| Formula | Symmetry | System | Theory | Work function [eV] |
|---|---|---|---|---|
| Ta6PtIn | Pm-3 | (321) surface | ML-r2SCAN | 4.05 |